Rough figures, taken from calculations and perturbed at random.

Question: For La on Zr's site next to W on Hf's site in HfZrO4 (Pc, an ordered alloy), what is the transition level above valence band (-1/-2) in approximate PBE0? Answer: 4.99 eV.
For nickel diffusing interstitially in zinc-blende BN (net charge 0), the approximate r2SCAN migration barrier (in all three dimensions) is 0.9 eV.
In this work, the binding energy (positive if they attract) (La_Zr(-1) + H_i(-1) → La_Zr–H_i(-2)) for the lanthanum-hydrogen pair (La_Zr–H_i) in monoclinic ZrO2 at the approximate PBE0 level is 0.3 eV.
The approximate r2SCAN segregation energy (from the interior of Si) for the Si0.5Ge0.5/Si(110) heterojunction with Pb on an interfacial Ge or Si site (0.6×10¹⁴ cm⁻²) (remark: the alloy is an ordered stand-in) is about 0.0 eV.
For diffusion of the Se_Te-V_Te complex in zinc-blende ZnTe (doubly positive), the top of the highest hop in which the guest moves at the approximate HSE06 level of theory is 1.38 eV.
Applied to a germanium–oxygen divacancy (V_Ge–V_O) in tetragonal GeO2 (remark: the host may rearrange around v_Ge–v_O(+1); v_Ge–v_O can rearrange into a lower defect), approximate HSE06 gives the transition level above valence band (+1/-1) as about 1.0 eV.
The value we adopt for the approximate r2SCAN+rVV10 with HSE06 band edges electron barrier of Cr2AlC(0001) deposited on Bi12SiO20(100) (remark: this method failed a lab check: a barrier's change between two metals on one substrate) is about 0.46 eV.
[approximate HSE06] The binding energy (positive if they attract) (Be_B(-1) + v_N(+3) → Be_B–v_N(+2)) for Be on B's site next to a vacancy of N in BN (F-43m) (remark: v_N can rearrange into a lower defect) is 3.04 eV.
Turning to F on N's site next to Si on Ga's site in wurtzite GaN (P63mc), the approximate HSE06 transition level below conduction band (+3/+1) amounts to about 1.5 eV.
For the energy relative to the main interface site (in place of Al, in the first atomic layer of AlAs) for Ge substituting for Al or Ga at the AlAs/GaAs(001) interface (1.56×10¹⁴ cm⁻²), the approximate r2SCAN value is about 0.0 eV.
[approximate HSE06] The segregation energy (from the interior of Si0.75Ge0.25) for Be in place of Ge or Si at the interface of Si0.75Ge0.25 on Si(110) (1.19×10¹⁴ per cm²) (remark: the alloy is an ordered stand-in) is 0.0 eV.
Going by approximate r2SCAN, the segregation energy (from the interior of Ge) for Se in place of Ge or Si at the interface of Ge on Si(110) (0.8×10¹⁴ per cm²) should be about 0.07 eV.
